# Output of a DFT surrogate for materials that may not exist (not simulated directly)

Task: estimate the ML-DFT-r2SCAN result for Sc2RuSi in Fm-3m.
Answer: Fermi-level density of states 0.372 per eV per atom

Q: What does ML-r2SCAN+rVV10 give for Tl2Se3 in Imm2?
A: The phonon free energy Fph(298 K) is -86 meV per atom.

Q: What does ML-DFT-r2SCAN give for Ba₃Ge₂B₆O₁₆ in P-1?
A: The phonon free energy Fph(200 K) is 89.9 meV per atom.

Q: What does ML-DFT-r2SCAN give for Ti₁₄GeO₃₀ in P-42m?
A: The density is 4.06 g/cc.

Task: estimate the ML-DFT-r2SCAN result for MgRuPtAu₂F₁₄ in P-1.
Answer: elastic constant C12 21 GPa

Task: estimate the ML-r2SCAN+rVV10 shifted to the HSE06 gap result for Tl₃Y₂LaTe₆ in C2/m.
Answer: absorption threshold for vertical transitions at α = 1 μm⁻¹ 2.38 eV

Q: What does ML-DFT-r2SCAN give for CuIn₂Ga in Cmcm?
A: The longitudinal elastic wave velocity (vl) is 3.34 km s⁻¹.

Task: estimate the ML-DFT-r2SCAN result for AgZn₂ in P4/mmm.
Answer: abs. cross section per particle volume (small sphere in water, 400–700 nm) 12.3 μm²/μm³

Task: estimate the ML-r2SCAN with spin–orbit coupling result for Fe₈H₉AsO₂ in Cmc2₁.
Answer: CB spin-splitting coefficient α 0.0875 eV Å

Task: estimate the ML-DFT-r2SCAN result for Zr₂NiPtGa₄ in Pmn2₁.
Answer: rms Fermi velocity ⟨v_F²⟩^(1/2) 4.36 ×10⁵ m/s

Task: estimate the ML-r2SCAN+U result for ScFe2CoO6 in P1.
Answer: estimated direct gap Eg^dir 1.80 eV

Q: What does ML-r2SCAN+rVV10 and r2SCAN give for Cs₂GeS₃ in P-1?
A: The frequency of the strongest IR mode is 401 cm^-1.